Properties predicted by machine learning (not first-principles results):

With ML-r2SCAN+U shifted to the HSE06 gap, we obtain for Bi2CeInO6 (Pc) a birefringence Δn at 589 nm of 0.055.

With ML-r2SCAN+rVV10 shifted to the HSE06 gap, we obtain for C6H7ZnI2NO (P-1) a birefringence Δn at 589 nm of 0.26.

With ML-r2SCAN+U shifted to the HSE06 gap, we obtain for Tl2GeTeO6 (P-31c) a birefringence Δn at 589 nm of 0.0252.

Calculations on Ca6ZnCd2F18 (P42/mnm) with ML-r2SCAN shifted to the HSE06 gap yield a birefringence Δn at 589 nm of 0.0068.

Calculations on K5La4Si4O16F (I-4) with ML-r2SCAN shifted to the HSE06 gap yield a birefringence Δn at 589 nm of 0.0096.

Calculations on rhodium bromide (Pnma) with ML-r2SCAN shifted to the HSE06 gap yield a birefringence Δn at 589 nm of 0.244.

Calculations on C19H13ClN2 (P-1) with ML-r2SCAN+rVV10 shifted to the HSE06 gap yield a birefringence Δn at 589 nm of 0.65.

Calculations on Cs3SrCd2Cl9 (P-3m1) with ML-r2SCAN+rVV10 shifted to the HSE06 gap yield a birefringence Δn at 589 nm of 0.0017.

With ML-r2SCAN shifted to the HSE06 gap, we obtain for CsUO2(BrO3)3 (R-3c) a birefringence Δn at 589 nm of 0.144.

With ML-r2SCAN+rVV10 shifted to the HSE06 gap, we obtain for Rb3NpO2Cl4 (C2/c) a birefringence Δn at 589 nm of 0.044.

Calculations on RbAgPaTe3 (P2_1/m) with ML-r2SCAN+rVV10 shifted to the HSE06 gap yield a birefringence Δn at 589 nm of 0.42.

Calculations on KRbGeO3 (C2/m) with ML-r2SCAN shifted to the HSE06 gap yield a birefringence Δn at 589 nm of 0.044.